Values estimated by a neural network for real and hypothetical materials:

We ran ML-r2SCAN with HSE06 band edges on VNi3 on β-Ga2O3(-201) (remark: this method failed a lab check) and found that its Φ_Bn is -0.02 eV.
We ran ML-r2SCAN with HSE06 band edges on TiSb2 on H-terminated diamond(001) (remark: this method failed a lab check) and found that its Φ_Bn is 4.89 eV.
We ran ML-r2SCAN with HSE06 band edges on MoNi3 on c-BN(001) (remark: this method failed a lab check) and found that its Φ_Bn is 3.51 eV.
When YIn3 on Ga2AsP(001) is calculated with ML-r2SCAN with HSE06 band edges (remark: this method failed a lab check), the Φ_Bn is 0.75 eV.